# Neural-network predictions for materials that may not exist

We ran ML-r2SCAN+U on V₃OF₁₁ (P1̄) (at 300 K) and found that its isotope-pure lattice thermal conductivity (LTC) is 2.03 W/(m·K).
When Sr₃WN₄ (P4̄2₁c) is calculated with ML-r2SCAN+rVV10, the κL (avg., isotopically pure, 300 K, r2SCAN-BTE) is 2.47 W/(m·K).
We ran ML-r2SCAN+rVV10 on Ge₂SiSb₃ (C2/m) (at 300 K) and found that its isotope-pure lattice thermal conductivity (LTC) is 9.4 W/(m·K).
We ran ML-r²SCAN on ABW-type LiZnPO₄·H₂O (at 300 K) and found that its isotope-pure lattice thermal conductivity (LTC) is 2.15 W/(m·K).
When HgCd₂Se₃ (Cc) is calculated with ML-r²SCAN, the κL (avg., isotopically pure, 300 K, r2SCAN-BTE) is 0.83 W/(m·K).
When Cu2ZnGeSeS3 (Cm) is calculated with ML-r²SCAN, the κL (avg., isotopically pure, 300 K, r2SCAN-BTE) is 7.7 W/(m·K).
When Sm₂HfO₅ (Pnma) (at 300 K) is calculated with ML-r²SCAN, the isotope-pure lattice thermal conductivity (LTC) is 6.3 W/(m·K).
We ran ML-r²SCAN on AgBiOCl2 (Cmcm) (at 300 K) and found that its isotope-pure lattice thermal conductivity (LTC) is 1.14 W/(m·K).
When Sr₅SnTe₆ (C2/m) (at 300 K) is calculated with ML-r²SCAN, the isotope-pure lattice thermal conductivity (LTC) is 2.97 W/(m·K).
When ordered K₀.₅Li₀.₅NbO₂ (P6₃/mmc) is calculated with ML-r²SCAN, the κL (avg., isotopically pure, 300 K, r2SCAN-BTE) is 20.7 W/(m·K).
We ran ML-r²SCAN on RbBaAs (F-43m) (temperature: 300) and found that its κL (avg., isotopically pure, 300 K, r2SCAN-BTE) is 1.81 W/(m·K).
When AgYTe₂ (P3̄m1) (at 300 K) is calculated with ML-r2SCAN+rVV10, the isotope-pure lattice thermal conductivity (LTC) is 0.95 W/(m·K).
We ran ML-r2SCAN+rVV10 on Tl₃La₃ZrS₈ (R3̄m) and found that its κL (avg., isotopically pure, 300 K, r2SCAN-BTE) is 0.92 W/(m·K).
When C5H3BrOS (P21/c) (at 300 K) is calculated with ML-r2SCAN+rVV10, the isotope-pure lattice thermal conductivity (LTC) is 1.42 W/(m·K).
When BaNa2SnSe2S2 (C2) (at 300 K) is calculated with ML-r2SCAN+rVV10, the isotope-pure lattice thermal conductivity (LTC) is 0.72 W/(m·K).
We ran ML-r²SCAN on Sr2Cu3O4F2 (I4/mmm) (at 300 K) and found that its isotope-pure lattice thermal conductivity (LTC) is 3.7 W/(m·K).